Neural-network predictions for possibly hypothetical materials (not calculations)

Compound; Space group; System; Method; Formation energy of a close antisite pair [eV]
CsSn2Cl5; I4/mcm; Cs_Sn + Sn_Cs antisite pair, charge: 0; ML-r2SCAN+rVV10; 0.59
Pt3CuAg5; Imm2; Pt_Cu + Cu_Pt antisite pair, charge: 0; ML-r2SCAN meta-GGA; 0.09
MgRh6Ge4; P-6m2; Mg_Rh + Rh_Mg antisite pair, charge: 0; ML-r2SCAN meta-GGA; 1.81
Sn3Se; P4_2/nbc; Se_Sn + Sn_Se antisite pair, charge: 0; ML-r2SCAN meta-GGA; 1.22
CaPd2Ga2; P4/nmm; Ga_Pd + Pd_Ga antisite pair, charge: 0; ML-r2SCAN meta-GGA; 0.78
Ba2Ca5Ga6O20; Pnc2; Ga_Ca + Ca_Ga antisite pair, charge: 0; ML-r2SCAN meta-GGA; 2.20
W6B4C; Pbam; B_C + C_B antisite pair, charge: 0; ML-r2SCAN meta-GGA; -0.07
ordered Ge0.5Si0.5Se2; I-4; Si_Ge + Ge_Si antisite pair, charge: 0; ML-r2SCAN meta-GGA; 0.15
GaBiO4; C2/c; Bi_Ga + Ga_Bi antisite pair, charge: 0; ML-r2SCAN meta-GGA; 1.45
V2Ag3SeNO4; C2/c; N_Se + Se_N antisite pair, charge: 0; ML-r2SCAN meta-GGA; 2.64
CaRu3; Pm-3m; Ru_Ca + Ca_Ru antisite pair, charge: 0; ML-r2SCAN meta-GGA; 1.56
GdTaO4; P2/c; Gd and Ta on each other's sites, charge: 0; ML-r2SCAN meta-GGA; 2.93
ScAlC; Cmcm; Al_Sc + Sc_Al antisite pair, charge: 0; ML-r2SCAN+rVV10; 3.02
Ac3AsSe3; R3c; As_Ac + Ac_As antisite pair, charge: 0; ML-r2SCAN+rVV10; 6.18
TiV3Ru4; Pmmm; V and Ru on each other's sites, charge: 0; ML-r2SCAN meta-GGA; 0.14
Ni2RuZnC; P4/mmm; C_Ru + Ru_C antisite pair, charge: 0; ML-r2SCAN meta-GGA; 4.87
Ta6RhIr; Pm-3; Ir_Rh + Rh_Ir antisite pair, charge: 0; ML-r2SCAN meta-GGA; -0.02
Mn2CuBe7; C2/m; Cu_Be + Be_Cu antisite pair, charge: 0; ML-r2SCAN meta-GGA; 0.02
Er2Hf4ScV8S24; R-3m; Sc_Hf + Hf_Sc antisite pair, charge: 0; ML-r2SCAN meta-GGA; 0.03
SrYPd4Al2; P-6m2; Sr_Y + Y_Sr antisite pair, charge: 0; ML-r2SCAN meta-GGA; 0.37
Lu2PtSi3; P6/mmm; Pt_Si + Si_Pt antisite pair, charge: 0; ML-r2SCAN meta-GGA; 1.02
MgCu3; Pm-3m; Mg and Cu on each other's sites, charge: 0; ML-r2SCAN meta-GGA; 0.43
ZnAlAsS; Pmn2_1; Al_S + S_Al antisite pair, charge: 0; ML-r2SCAN meta-GGA; 5.64
V3Ge; Pm-3n; Ge/V site exchange, charge: 0; ML-r2SCAN meta-GGA; 1.39
TaC; P-6m2; Ta_C + C_Ta antisite pair, charge: 0; ML-r2SCAN meta-GGA; 12.62
MgAu6In; Amm2; Mg_Au + Au_Mg antisite pair, charge: 0; ML-r2SCAN meta-GGA; 0.17
La4ZnIn3; I4/mmm; In_Zn + Zn_In antisite pair, charge: 0; ML-r2SCAN meta-GGA; 0.01
Ir4Si3; P-3m1; Ir_Si + Si_Ir antisite pair, charge: 0; ML-r2SCAN meta-GGA; 3.10
Ba2RaMoO6; Fm-3m; Mo_Ra + Ra_Mo antisite pair, charge: 0; ML-r2SCAN+U; 4.15
Ag2CdSiTeS3; Cm; Ag_Cd + Cd_Ag antisite pair, charge: 0; ML-r2SCAN meta-GGA; 0.05
Mg3B4; Immm; B_Mg + Mg_B antisite pair, charge: 0; ML-r2SCAN meta-GGA; 3.88
Ca4MgNi5; P4/mmm; Mg_Ca + Ca_Mg antisite pair, charge: 0; ML-r2SCAN meta-GGA; 0.31